KY$_{3}$In$_{5}$S$_{14}$(201) slab (space group P$\bar{4}$b2); ML-DFT (r2SCAN); surface energy: 0.4 J/m2
Ca4PuZr3S12 (space group R3), Li on Ca's site; an ML model of the study of a defect (r²SCAN, against HSE06's band edges) (remark: further charges may be stable); formation energy of the defect with the Fermi level at mid-gap, under growth conditions that favour it: 0.6 eV